Machine-learning estimates, not calculations

estimated r²SCAN+rVV10 predicts that Pb(111) on a bismite-type Bi2O3(010) substrate (remark: this method failed a lab check: a work of adhesion's change between two substrates) has an interface separation energy of 0.45 J m⁻². estimated r²SCAN+rVV10 gives R-3m Ge4As2Te7(0001) on Fm-3m NaBr(110) a work of separation per unit area of 0.21 J m⁻². estimated r²SCAN+rVV10 predicts that NbRh3(110) (Pm-3m) on top of Na2PtO2(001) (Immm) (remark: this method failed a lab check: work of separation) has a work of separation per unit area of 1.28 J m⁻². estimated r²SCAN+rVV10 predicts that Re(0001) on Sn-ended Zr2SnC(0001) (211 MAX structure) (remark: this method has passed no lab check, and failed one on pairs that react) has an interface separation energy of 3.5 J m⁻². estimated r²SCAN+rVV10 predicts that CuTe(001) (Pmmn) on top of MnPS3(001) (C2/m) (remark: this method failed a lab check: work of separation) has a work of separation per unit area of 0.25 J m⁻². estimated r²SCAN+rVV10 gives BN(110) (F-43m) on top of B6As(10-11) (R-3m) a work of separation per unit area of 1.28 J m⁻². estimated r²SCAN+rVV10 predicts that ScPd3(110) (Pm-3m) on top of BaPdS2(010) (Cmcm) (remark: this method failed a lab check: work of separation) has a work of separation per unit area of 1.69 J m⁻². estimated r²SCAN+rVV10 predicts that W(110) (Im-3m) on top of PdGa(100) (P2_13) has a work of separation per unit area of 3.53 J m⁻². estimated r²SCAN+rVV10 gives Pa-3 RuTe2(110) on C2/m BaBiO3(010) a work of separation per unit area of 1.26 J m⁻². estimated r²SCAN+rVV10 gives Zr(0001) (P6_3/mmc) on top of Co2MnSi(110) (Fm-3m) a work of separation per unit area of 4.25 J m⁻². estimated r²SCAN+rVV10 gives P-31m PbSb2O6(11-20) on Pnma Sr2Si(100) a work of separation per unit area of 2.2 J m⁻². estimated r²SCAN+rVV10 gives Au(110) (Fm-3m) on top of Li2O(111) (Fm-3m) (remark: this method failed a lab check: work of separation) a work of separation per unit area of 0.8 J m⁻². estimated r²SCAN+rVV10 gives Fd-3m ZnAl2O4(110) on Pnma CaZrO3(100) a work of separation per unit area of 2.99 J m⁻². estimated r²SCAN+rVV10 predicts that Sn2S3(001) (Pnma) on top of MgTe(10-10) (P6_3mc) has a work of separation per unit area of 0.27 J m⁻². estimated r²SCAN+rVV10 predicts that ZnGa2O4(100) (Fd-3m) on top of SnO(001) (P4/nmm) has a work of separation per unit area of 0.83 J m⁻². estimated r²SCAN+rVV10 predicts that CuAl2(110) (I4/mcm) on top of MoTe2(001) (P2_1/m) has a work of separation per unit area of 0.7 J m⁻². estimated r²SCAN+rVV10 predicts that Rh(100) (Fm-3m) on top of RuP2(010) (Pnnm) (remark: this method failed a lab check: work of separation) has a work of separation per unit area of 4.11 J m⁻². estimated r²SCAN+rVV10 predicts that NbN(10-10) (P-6m2) on top of Pd3Sn(111) (Pm-3m) has a work of separation per unit area of 1.61 J m⁻². estimated r²SCAN+rVV10 predicts that Li(110) (Im-3m) on top of TaIrTe4(001) (Pmn2_1) has a work of separation per unit area of 1.17 J m⁻². estimated r²SCAN+rVV10 predicts that YSi2(001) (I4_1/amd) on top of YZn(100) (Pm-3m) has a work of separation per unit area of 2.79 J m⁻². estimated r²SCAN+rVV10 predicts that Pr2O2Se(0001) (P-3m1) on top of CdS(10-10) (P6_3mc) has a work of separation per unit area of 0.85 J m⁻². estimated r²SCAN+rVV10 predicts that Ta2Ni(110) (I4/mcm) on top of RuAl(100) (Pm-3m) has a work of separation per unit area of 6.89 J m⁻². estimated r²SCAN+rVV10 predicts that Ti5Te4(110) (I4/m) on top of ThSe(100) (Fm-3m) has a work of separation per unit area of 0.69 J m⁻². estimated r²SCAN+rVV10 gives Hf2Si(101) (I4/mcm) on top of YZn(110) (Pm-3m) a work of separation per unit area of 2.69 J m⁻².